Values estimated by a neural network:

With ML-r2SCAN, we obtain for the SrY2MgO5 (001) surface (Pnma) a γ_surf of 1.3 J/m^2. With ML-r²SCAN+rVV10 with HSE06 band edges, we obtain for P6/mmm CoSn(10-10) on P42/mnm GeO2(100) (remark: this method failed a lab check) an electron injection barrier of 0.0 eV.